Estimated by a model fitted to DFT

## R-3m YOF(01-12) on P213 RuSi(100)
estimated r2SCAN+rVV10 results
work of separation: 1.2 J/m²

## HoTe (100)/ZrRu (100) interface
estimated r2SCAN+rVV10 results
work of separation: 2.6 J/m²

## wurtzite CuI (11$\bar{2}$0)/tetragonal HfO$_2$ (001) interface
estimated r2SCAN+rVV10 results
work of separation: 0.3 J/m²

## ZnTe (110)/RbErS$_2$ (10$\bar{1}$4) interface
estimated r2SCAN+rVV10 results
work of separation: 0.4 J/m²

## NdB$_3$O$_6$ (10$\bar{1}$)/Cu$_2$CdGeSe$_4$ (001) interface
estimated r2SCAN+rVV10 results
work of separation: 0.4 J/m²

## AgAlTe$_2$ (110)/HfS$_2$ (0001) interface
estimated r2SCAN+rVV10 results
work of separation: 0.2 J/m²

## P63/mcm Y5Si3(0001) on Fm-3m Al(111)
estimated r2SCAN+rVV10 results
work of separation: 2 J/m²

## SrMg$_2$Bi$_2$ (0001)/Li$_2$Te (111) interface
estimated r2SCAN+rVV10 results
work of separation: 1 J/m²

## Ag(111) on Ta-ended Ta2AlC(0001) (211 MAX structure)
estimated r2SCAN+rVV10 results
remark: this method has passed no lab check, and failed one on pairs that react
work of separation: 3.1 J/m²

## PbI$_2$ (0001)/LaOF (101) interface
estimated r2SCAN+rVV10 results
work of separation: 0.2 J/m²

## CoB (210)/CoPt (100) interface
estimated r2SCAN+rVV10 results
work of separation: 4.3 J/m²

## Be (10$\bar{1}$0)/CdCN$_2$ (01$\bar{1}$2) interface
estimated r2SCAN+rVV10 results
remark: this method failed a lab check: work of separation
work of separation: 1.3 J/m²

## V$_2$B$_3$ (010)/Ho (10$\bar{1}$0) interface
estimated r2SCAN+rVV10 results
work of separation: 3.7 J/m²

## HoHg (110)/TaN (11$\bar{2}$0) (P$\bar{6}$m2) interface
estimated r2SCAN+rVV10 results
work of separation: 3.4 J/m²

## Mo (111)/Hf (0001) interface
estimated r2SCAN+rVV10 results
work of separation: 4.4 J/m²

## Al (111) bonded to SnO (001)
estimated r2SCAN+rVV10 results
remark: this method failed a lab check: a work of adhesion's change between two substrates
work of separation: 0.5 J/m²

## Hf$_5$Ge$_3$ (10$\bar{1}$0)/SrWO$_4$ (001) interface
estimated r2SCAN+rVV10 results
remark: this method failed a lab check: work of separation
work of separation: 1.9 J/m²

## Pd$_4$Se (001)/cubic C (110) interface
estimated r2SCAN+rVV10 results
remark: this method failed a lab check: work of separation
work of separation: 3.6 J/m²

## ZrB$_2$ (10$\bar{1}$1)/YH$_2$ (110) interface
estimated r2SCAN+rVV10 results
work of separation: 2 J/m²

## BaMoO$_3$ (110)/Sc$_3$InN (110) interface
estimated r2SCAN+rVV10 results
work of separation: 1.9 J/m²

## LaZn (100)/V$_3$Ge (100) interface
estimated r2SCAN+rVV10 results
work of separation: 3 J/m²

## Pnma ZrGe(001) on R-3m TlErS2(0001)
estimated r2SCAN+rVV10 results
remark: this method failed a lab check: work of separation
work of separation: 0.9 J/m²

## NiAl(110) on Sr-ended SrSnO3(010) (orthorhombic perovskite structure)
estimated r2SCAN+rVV10 results
remark: this method failed a lab check: a work of adhesion's change between two substrates
work of separation: 1.1 J/m²

## RuAl (111)/MnAs (10$\bar{1}$1) interface
estimated r2SCAN+rVV10 results
work of separation: 3.5 J/m²

## P42/mnm IrO2(100) on Fm-3m PbTe(111)
estimated r2SCAN+rVV10 results
remark: this method failed a lab check: work of separation
work of separation: 1.2 J/m²

## Pm-3m TiRu(110) on C2/m NbSb2(20-1)
estimated r2SCAN+rVV10 results
work of separation: 3.1 J/m²

## Nb$_4$AlC$_3$ (0001)/RbSmO$_2$ (10$\bar{1}$4) interface
estimated r2SCAN+rVV10 results
remark: this method failed a lab check: work of separation
work of separation: 1.2 J/m²

## AlP (111)A/GaGeTe (0001) interface
estimated r2SCAN+rVV10 results
work of separation: 0.4 J/m²

## rhombohedral Ga$_2$O$_3$ (0001)/Mg$_4$Nb$_2$O$_9$ (0001) interface
estimated r2SCAN+rVV10 results
work of separation: 2.2 J/m²

## PtSe$_2$ (0001)/K$_2$O (111) interface
estimated r2SCAN+rVV10 results
remark: this method failed a lab check: work of separation
work of separation: 0.4 J/m²

## P63/mmc MoS2(0001) on Fddd BaAu2P4(001)
estimated r2SCAN+rVV10 results
work of separation: 0.3 J/m²

## Ag (111)/PtIn$_2$ (110) interface
estimated r2SCAN+rVV10 results
work of separation: 1.8 J/m²